## GaAsSb (Sb fraction 0.9375)–In₀.₁₈₇₅Al₀.₈₁₂₅As₀.₆₈₇₅Sb₀.₃₁₂₅ heterointerface, strained to InP (001)
ML-HSE06 + SOC results
remark: this method failed a lab check
conduction band offset Ec(In₀.₁₈₇₅Al₀.₈₁₂₅As₀.₆₈₇₅Sb₀.₃₁₂₅) − Ec(GaAs₀.₀₆₂₅Sb₀.₉₃₇₅): 0.06 eV